Output of a DFT surrogate for materials that may not exist:

Formula  Space group  System  Theory  VBM depth below vacuum [eV]
(0 0 1) K3La(TaO4)2 surface  P2_1  from the bulk band edges  ML-r2SCAN  4.63
(1 1 0) Cs2CaEuBi2 surface  P-4m2  from the bulk band edges  ML-HSE06  2.74